1L-SnO contacted by RuO2(110) by ML-r2SCAN+rVV10 with HSE06 band edges (remark: this method failed a lab check) -> electron barrier 2.32 eV
C15 MgCu2(111)/orthorhombic CsCuO(110) interface by ML-r2SCAN+rVV10 (remark: this method failed a lab check) -> work of separation 0.46 J/m²
Chevrel-phase Mo3Te4(01-12)/orthorhombic MgB7(011) stack by ML-r2SCAN+rVV10 with HSE06 band edges (remark: this method failed a lab check) -> electron barrier 1.25 eV
Te2In8Bi (space group P4/mmm, #123) by ML-DFT (r2SCAN) -> formation energy -0.11 eV/atom